Formula  Symmetry  Method  Hole effective mass m$_p$* [m_0]
Ba2P6O17  P21  ML-r2SCAN meta-GGA  23.4
C$_{15}$H$_{18}$BrNO$_4$Te  P2$_1$  ML-r²SCAN+rVV10  7.9
MgYS2F  P4/nmm  ML-r2SCAN meta-GGA  1.07
CeCdV$_2$O$_8$  I$\bar{4}$m2  ML-r2SCAN meta-GGA  3.18